An indium vacancy defect (Vac$_{In}$) in In$_{3}$Nb$_{5}$La$_{2}$Ca$_{10}$O$_{30}$ (space group P2$_{1}$/m, No. 11) (in the growth regime where the defect forms most readily) was studied in ML-r2SCAN with HSE06 band edges (remark: further charges may be stable), where its formation energy with the Fermi level at midgap equals 1.34 eV.
Within ML-r2SCAN with HSE06 band edges, K on Ba's site in BaSm2CO5 (space group P4/mbm) (in the growth that favours it most) (remark: further charges may be stable) is found to have a formation energy with the Fermi level at midgap of -0.85 eV.
A sodium-on-tellurium antisite defect (Na$_{Te}$) in ScNaTe$_{2}$ (space group R-3m, No. 166) (in the growth regime where the defect forms most readily) was studied in ML-r2SCAN+rVV10 with HSE06 band edges (remark: further charges may be stable), where its formation energy with the Fermi level at midgap equals 1.42 eV.
Within ML-r2SCAN with HSE06 band edges, interstitial H in FeAsS (space group P21/c) (in the growth that favours it most) (remark: further charges may be stable) is found to have a formation energy with the Fermi level at midgap of 1.48 eV.
A magnesium-on-cadmium antisite defect (Mg$_{Cd}$) in HgCd$_{4}$Mg$_{2}$Se$_{5}$S$_{2}$ (space group P3m1, No. 156) (in the growth regime where the defect forms most readily) was studied in ML-r2SCAN with HSE06 band edges (remark: further charges may be stable), where its formation energy with the Fermi level at midgap equals -0.03 eV.
K vacancy in K3VO3S (space group P21/m) (in the growth that favours it most) was studied in ML-r2SCAN with HSE06 band edges (remark: further charges may be stable), where its formation energy with the Fermi level at midgap equals 0.50 eV.
Nb vacancy in AlNb7O19 (space group P-6c2) (in the growth that favours it most) was studied in ML-r2SCAN with HSE06 band edges (remark: further charges may be stable), where its formation energy with the Fermi level at midgap equals 5.32 eV.
Within ML-r2SCAN+rVV10 with HSE06 band edges, a tantalum substitutional on selenium (Ta$_{Se}$) in BaSe$_{2}$ (space group C2/c, No. 15) (in the growth regime where the defect forms most readily) (remark: further charges may be stable) is found to have a formation energy with the Fermi level at midgap of 5.05 eV.
Hydrogen at an interstitial site (H$_{i}$) in Mg$_{4}$SiN$_{4}$ (space group P2$_{1}$/m, No. 11) (in the growth regime where the defect forms most readily) was studied in ML-r2SCAN with HSE06 band edges (remark: further charges may be stable), where its formation energy with the Fermi level at midgap equals 0.69 eV.
A manganese substitutional on lithium (Mn$_{Li}$) in Li$_{2}$CN$_{2}$ (space group I4/mmm, No. 139) (in the growth regime where the defect forms most readily) was studied in ML-r2SCAN with HSE06 band edges (remark: further charges may be stable), where its formation energy with the Fermi level at midgap equals 1.91 eV.
A native indium interstitial (In$_{i}$) in In$_{2}$Ba$_{3}$P$_{4}$ (space group C2/c, No. 15) (in the growth regime where the defect forms most readily) was studied in ML-r2SCAN with HSE06 band edges (remark: further charges may be stable), where its formation energy with the Fermi level at midgap equals 1.95 eV.
Within ML-r2SCAN with HSE06 band edges, an oxygen vacancy defect (Vac$_{O}$) in Hf$_{3}$O$_{3}$N$_{2}$ (space group Cm, No. 8) (in the growth regime where the defect forms most readily) (remark: further charges may be stable) is found to have a formation energy with the Fermi level at midgap of 1.29 eV.
A carbon substitutional on oxygen (C$_{O}$) in SnHfO$_{3}$ (space group P2$_{1}$/c, No. 14) was studied in an ML model of the study of a defect (r2SCAN+rVV10, against HSE06's band edges, with one trapped carrier's self-interaction removed) (remark: further charges may be stable), where its energy of formation of the defect with the Fermi energy at the gap centre, in the growth limit that favours it equals 4.30 eV.
A promethium substitutional on zinc (Pm$_{Zn}$) in InZn$_{2}$CuSe$_{4}$ (space group I-42m, No. 121) was studied in an ML model of the study of a defect (r2SCAN+rVV10, against HSE06's band edges) (remark: further charges may be stable), where its energy of formation of the defect with the Fermi energy at the gap centre, in the growth limit that favours it equals 1.46 eV.
Within ML-r2SCAN with HSE06 band edges, an aluminum substitutional on zinc (Al$_{Zn}$) in ZnBaO$_{2}$ (space group P3$_{1}$21, No. 152) (in the growth regime where the defect forms most readily) (remark: further charges may be stable) is found to have a formation energy with the Fermi level at midgap of -0.64 eV.
Within an ML model of the study of a defect (r2SCAN, against HSE06's band edges, with one trapped carrier's self-interaction removed), Pd on Al's site in In2Al2TeS5 (space group P31) (remark: further charges may be stable) is found to have an energy of formation of the defect with the Fermi energy at the gap centre, in the growth limit that favours it of 1.99 eV.
Within ML-r2SCAN+rVV10 with HSE06 band edges, a silicon substitutional on gallium (Si$_{Ga}$) in GaAgTeSe (space group Cc, No. 9) (in the growth regime where the defect forms most readily) (remark: further charges may be stable) is found to have a formation energy with the Fermi level at midgap of 0.65 eV.
Hydrogen at an interstitial site (H$_{i}$) in Mo$_{3}$Sc$_{2}$O$_{12}$ (space group R-3c, No. 167) was studied in an ML model of the study of a defect (r2SCAN, against HSE06's band edges) (remark: further charges may be stable), where its energy of formation of the defect with the Fermi energy at the gap centre, in the growth limit that favours it equals 0.05 eV.
B on Ge's site in Ge3Si13 (space group P1) (in the growth that favours it most) was studied in ML-r2SCAN with HSE06 band edges (remark: further charges may be stable), where its formation energy with the Fermi level at midgap equals 0.67 eV.
P on N's site in Ca3VN3 (space group Cmcm) (in the growth that favours it most) was studied in ML-r2SCAN with HSE06 band edges (remark: further charges may be stable), where its formation energy with the Fermi level at midgap equals 1.78 eV.
Within an ML model of the study of a defect (r2SCAN+rVV10, against HSE06's band edges, with one trapped carrier's self-interaction removed), a strontium substitutional on cesium (Sr$_{Cs}$) in Rb$_{8}$Cs$_{4}$Si$_{3}$Te$_{12}$ (space group Imm2, No. 44) (remark: further charges may be stable) is found to have an energy of formation of the defect with the Fermi energy at the gap centre, in the growth limit that favours it of 0.95 eV.
V on La's site in LaMg3Bi3 (space group R-3) (in the growth that favours it most) was studied in ML-r2SCAN+rVV10 with HSE06 band edges (remark: further charges may be stable), where its formation energy with the Fermi level at midgap equals 1.11 eV.
Bi on Y's site in Y3BiO6 (space group Ia-3) (in the growth that favours it most) was studied in ML-r2SCAN with HSE06 band edges (remark: further charges may be stable), where its formation energy with the Fermi level at midgap equals 0.34 eV.
Within ML-r2SCAN with HSE06 band edges, palladium at an interstitial site (Pd$_{i}$) in ZnBaP$_{2}$O$_{7}$ (space group P-1, No. 2) (in the growth regime where the defect forms most readily) (remark: further charges may be stable) is found to have a formation energy with the Fermi level at midgap of 3.04 eV.
Si vacancy in SiAs2Se7 (space group P2/c) (in the growth that favours it most) was studied in ML-r2SCAN+rVV10 with HSE06 band edges (remark: further charges may be stable), where its formation energy with the Fermi level at midgap equals 1.10 eV.
Within ML-r2SCAN+rVV10 with HSE06 band edges, a phosphorus substitutional on silicon (P$_{Si}$) in Sb$_{2}$SiSe$_{5}$ (space group P2$_{1}$/c, No. 14) (in the growth regime where the defect forms most readily) (remark: further charges may be stable) is found to have a formation energy with the Fermi level at midgap of 0.60 eV.
Carbon at an interstitial site (C$_{i}$) in Zn$_{4}$ScYLi$_{2}$S$_{8}$ (space group Pmn2$_{1}$, No. 31) was studied in an ML model of the study of a defect (r2SCAN, against HSE06's band edges) (remark: further charges may be stable), where its energy of formation of the defect with the Fermi energy at the gap centre, in the growth limit that favours it equals 4.15 eV.
A silicon substitutional on gallium (Si$_{Ga}$) in Ga$_{3}$InN$_{4}$ (space group Cm, No. 8) was studied in an ML model of the study of a defect (r2SCAN, against HSE06's band edges) (remark: further charges may be stable), where its energy of formation of the defect with the Fermi energy at the gap centre, in the growth limit that favours it equals -0.64 eV.
Within ML-r2SCAN with HSE06 band edges, a sulfur vacancy defect (Vac$_{S}$) in InY$_{3}$SiS$_{2}$O$_{6}$ (space group P4$_{2}$/mnm, No. 136) (in the growth regime where the defect forms most readily) (remark: further charges may be stable) is found to have a formation energy with the Fermi level at midgap of 1.38 eV.
A calcium substitutional on barium (Ca$_{Ba}$) in Ba$_{6}$SrZrB$_{6}$O$_{18}$ (space group R-3, No. 148) (in the growth regime where the defect forms most readily) was studied in ML-r2SCAN with HSE06 band edges (remark: further charges may be stable), where its formation energy with the Fermi level at midgap equals 0.33 eV.
Within an ML model of the study of a defect (r2SCAN, against HSE06's band edges), S on P's site in MgP2 (space group Pna21) (remark: further charges may be stable) is found to have an energy of formation of the defect with the Fermi energy at the gap centre, in the growth limit that favours it of 2.04 eV.
Hydrogen at an interstitial site (H$_{i}$) in CaS (space group Fm-3m, No. 225) (in the growth regime where the defect forms most readily) was studied in ML-r2SCAN with HSE06 band edges (remark: further charges may be stable), where its formation energy with the Fermi level at midgap equals 2.01 eV.